Values estimated by a neural network (not first-principles results)

Calculations on ZnScO in R-3m with ML-HSE06 yield a predicted E<sub>gap</sub> of 0.00 eV. With ML-GW (G₀W₀@r²SCAN), we obtain for kagome-staircase nickel orthovanadate a predicted E<sub>gap</sub> of 3.33 eV. Calculations on rhombohedral yttrium trifluoride (YF<sub>3</sub>) in R-3c, #167 with ML-HSE06+D3 yield a predicted E<sub>gap</sub> of 9.71 eV. Calculations on orthorhombic SnTi<sub>3</sub>Hf<sub>4</sub>O<sub>9</sub> in Pmc2<sub>1</sub>, #26 with ML-HSE06 yield a predicted E<sub>gap</sub> of 0.00 eV. With ML-HSE06, we obtain for rhombohedral ordered Ga<sub>2.5</sub>Al<sub>7.5</sub>O<sub>13</sub> in R-3m, #166 a predicted E<sub>gap</sub> of 2.87 eV. With ML-HSE06, we obtain for monoclinic Dy<sub>6</sub>Br<sub>7</sub> in C2/m, #12 (remark: 4f levels left out) a predicted E<sub>gap</sub> of 0.51 eV. Calculations on monoclinic FeMgCs<sub>3</sub>Cl<sub>8</sub> in C2/m, #12 with ML-HSE06 yield a predicted E<sub>gap</sub> of 3.13 eV. With ML-HSE06, we obtain for orthorhombic RhScLiO<sub>4</sub> in Imma, #74 a predicted E<sub>gap</sub> of 1.46 eV. Calculations on triclinic TcRu<sub>11</sub>O<sub>48</sub> in P1, #1 with ML-HSE06 yield a predicted E<sub>gap</sub> of 2.34 eV. Calculations on monoclinic ZrRb<sub>2</sub>Si<sub>3</sub>S<sub>9</sub> in C2/c, #15 with ML-HSE06 yield a predicted E<sub>gap</sub> of 2.90 eV. With ML-HSE06, we obtain for monoclinic Sn<sub>2</sub>K<sub>4</sub>H<sub>3</sub>Cl<sub>9</sub> in P2<sub>1</sub>/c, #14 a predicted E<sub>gap</sub> of 4.55 eV. With ML-HSE06, we obtain for tetragonal Ga<sub>2</sub>CaTe<sub>4</sub> in I-4, #82 a predicted E<sub>gap</sub> of 2.19 eV. Calculations on orthorhombic ClOF<sub>8</sub>As in Pna2<sub>1</sub>, #33 with ML-HSE06 yield a predicted E<sub>gap</sub> of 5.43 eV. With ML-HSE06, we obtain for triclinic Ta<sub>4</sub>Co<sub>3</sub>Se<sub>12</sub> in P-1, #2 a predicted E<sub>gap</sub> of 0.00 eV. With ML-HSE06, we obtain for monoclinic C<sub>4</sub>H<sub>8</sub>N<sub>2</sub>B in P2<sub>1</sub>/c, #14 a predicted E<sub>gap</sub> of 5.50 eV. Calculations on rhombohedral calcium fluorotitanate (CaTiF<sub>6</sub>) in R-3, #148 with an ML model of an optimally tuned hybrid with spin-orbit coupling yield a predicted E<sub>gap</sub> of 10.31 eV. With ML-GW (G₀W₀@r²SCAN), we obtain for Li2Mg12AlGaO16 in P2 a predicted E<sub>gap</sub> of 7.85 eV. With ML-HSE06, we obtain for monoclinic SnBi<sub>4</sub>S<sub>7</sub> in P2<sub>1</sub>/m, #11 a predicted E<sub>gap</sub> of 1.29 eV. Calculations on orthorhombic Zr<sub>3</sub>PV<sub>6</sub> in Cmc2<sub>1</sub>, #36 with ML-HSE06 yield a predicted E<sub>gap</sub> of 0.00 eV. With ML-HSE06, we obtain for orthorhombic AlSiBiO<sub>5</sub> in Cmc2<sub>1</sub>, #36 a predicted E<sub>gap</sub> of 4.62 eV. With ML-HSE06, we obtain for tetragonal Au<sub>4</sub>SrBaO<sub>8</sub> in I-4, #82 a predicted E<sub>gap</sub> of 3.20 eV. With ML-HSE06, we obtain for rhombohedral V<sub>3</sub>CaZn<sub>2</sub>Te<sub>8</sub> in R-3, #148 a predicted E<sub>gap</sub> of 0.04 eV. With ML-HSE06, we obtain for tetragonal sodium metaantimonate (NaSbO<sub>3</sub>) in P4mm, #99 a predicted E<sub>gap</sub> of 2.45 eV. With ML-HSE06, we obtain for triclinic Pt<sub>3</sub>Ag<sub>5</sub>InLa<sub>2</sub>Ca in P1, #1 a predicted E<sub>gap</sub> of 0.00 eV. Calculations on orthorhombic ordered Mg<sub>0.5</sub>Cd<sub>0.5</sub>O in Pna2<sub>1</sub>, #33 with ML-HSE06 yield a predicted E<sub>gap</sub> of 2.78 eV. With ML-HSEsol, we obtain for tetragonal calcium molybdenum oxide (CaMoO<sub>4</sub>) in I4<sub>1</sub>/a, #88 a predicted E<sub>gap</sub> of 4.91 eV. Calculations on Ga2SeS2 in R3m with ML-HSE06+D3 yield a predicted E<sub>gap</sub> of 2.31 eV. Calculations on C8H20N6S2 in Cc with ML-HSE06 yield a predicted E<sub>gap</sub> of 4.78 eV. Calculations on SrLaGaS4 in I-42m with ML-GW (G₀W₀@r²SCAN) yield a predicted E<sub>gap</sub> of 3.42 eV. With ML-HSE06, we obtain for Hf2GeN4 in Imma a predicted E<sub>gap</sub> of 1.23 eV. Calculations on Ca4MgSi2N6 in Fddd with ML-HSE06 yield a predicted E<sub>gap</sub> of 3.57 eV. With ML-DD-RSH-CAM with spin-orbit coupling, we obtain for LiTl2ZnAlS4 in C222 a predicted E<sub>gap</sub> of 2.30 eV.